This document contains no calculations or measurements, only machine-learned estimates of what each named method would give. Some random noise has been added.

At the ML-DFT-HSE06 level, the binding energy of the complex (> 0 is attractive) for neutral defects for the complex formed by Cr on the Si site and interstitial vanadium in zinc-blende SiGe (long-range-ordered alloy) is 2.4 eV.
For the Cl_i defect attached to a complex of one vacancy and four Ga on adjoining lattice sites in Si (remark: all defects neutral), we find the ML-DFT-HSE06 incremental interstitial binding energy to be about 5.52 eV.
With ML-DFT-HSE06, the binding energy E_b for neutral defects (positive means attraction) for the Co_{i}-N_{Ge} complex in zinc-blende SiGe (F-43m, No. 216, ordered alloy) is 1.9 eV.
The ML-DFT-HSE06 prediction for the binding energy (energy cost of separating the pair) for neutral defects of Al on Si's site next to interstitial Zr in diamond cubic Si (Fd-3m) is 1.8 eV.
System: As on Ge's site next to interstitial Ta in zinc-blende SiGe (F-43m, an ordered alloy); functional: ML-DFT-HSE06; complex binding energy for neutral pair from neutral constituents (energy cost of separating the pair): about 0.5 eV.
This section concerns a complex of a Nb interstitial and a Ga substitutional on Si in zinc-blende SiGe (F-43m, #216, ordered arrangement of the alloy atoms), whose E_bind for neutral pair from neutral constituents (positive means attraction) in ML-DFT-HSE06 is about 1.43 eV.
Turning to the complex formed by substitutional vanadium and the Ru interstitial in α-Ge, the ML-DFT-HSE06 pair binding energy for neutral pair from neutral constituents (energy released on pairing) amounts to about 1.80 eV.
Q: What is the ML-DFT-HSE06 trap binding energy (last interstitial only, all species neutral, positive if trapped) for a dopant-vacancy complex of composition P3V in diamond cubic Si (Fd-3m) with an interstitial C atom attached? A: 2.45 eV.
With the ML-DFT-HSE06 functional, the total binding energy for a vacant site bordered by one Te and two As in substitutional positions in α-Ge (remark: all defects neutral) works out to about 5.5 eV.
